According to ML-r2SCAN+rVV10, Pr2O2Te(103) [I4/mmm] with a GaN(11-20) [P63mc] overlayer (remark: this method failed a lab check) has a work of separation of 1.31 J/m².
At the ML-r2SCAN+rVV10 level, BN(100) [F-43m] with a CsF(100) [Fm-3m] overlayer (remark: this method failed a lab check) shows a work of separation of 1.04 J/m².
At the ML-r2SCAN+rVV10 level, P-421m BaS3(100) on Ibam SiS2(010), fit 3 (remark: this method failed a lab check) shows a work of separation of 0.22 J/m².
At the ML-r2SCAN+rVV10 level, R-3m B6P(10-11) on I4/mmm Ca2ZnN2(001) (remark: this method failed a lab check) shows a work of separation of 1.06 J/m².
At the ML-r2SCAN+rVV10 level, Fddd Sc2Se3(001) on Pnnm Zr2Se(100) (remark: this method failed a lab check) shows a work of separation of 1.39 J/m².
According to ML-r2SCAN+rVV10, TlInS2(0001) [P63/mmc] with a Bi2TeO5(100) [Aem2] overlayer (remark: this method failed a lab check) has a work of separation of 0.24 J/m².
According to ML-r2SCAN+rVV10, F-43m InP(110) on R-3m NaN3(01-12) (remark: this method failed a lab check) has a work of separation of 0.43 J/m².
According to ML-r2SCAN+rVV10, Th2N2Te(101) [I4/mmm] with a LaSn3(111) [Pm-3m] overlayer (remark: this method failed a lab check) has a work of separation of 0.91 J/m².
According to ML-r2SCAN+rVV10, R-3c Al2O3(0001) on Pnnm PtO2(100), fit 2 (remark: this method failed a lab check) has a work of separation of 1.41 J/m².
At the ML-r2SCAN+rVV10 level, CuInS2(101) [I-42d] with a Hf5Al3N(10-11) [P63/mcm] overlayer (remark: this method failed a lab check) shows a work of separation of 2.77 J/m².
According to ML-r2SCAN+rVV10, ZnIn2Se4(100) [I-4] with a Rb2Se(111) [Fm-3m] overlayer (remark: this method failed a lab check) has a work of separation of 0.25 J/m².
According to ML-r2SCAN+rVV10, AgScSe2(0001) [P-3m1] with a Pd4S(100) [P-421c] overlayer (remark: this method failed a lab check) has a work of separation of 1.89 J/m².
At the ML-r2SCAN+rVV10 level, ZnPdF6(01-12) [R-3] with a BaMg2As2(0001) [P-3m1] overlayer (remark: this method failed a lab check) shows a work of separation of 2.47 J/m².
According to ML-r2SCAN+rVV10, WSe2(0001) [P63/mmc] with a NbSb2(20-1) [C2/m] overlayer, coincidence cell 2 (remark: this method failed a lab check) has a work of separation of 0.34 J/m².
At the ML-r2SCAN+rVV10 level, Rh2P(111) [Fm-3m] with a ZnO(11-20) [P63mc] overlayer, coincidence cell 3 (remark: this method failed a lab check) shows a work of separation of 1.54 J/m².
According to ML-r2SCAN+rVV10, GeSe(001) [Pnma] with a BiFeO3(11-20) [R3c] overlayer (remark: this method failed a lab check) has a work of separation of 0.73 J/m².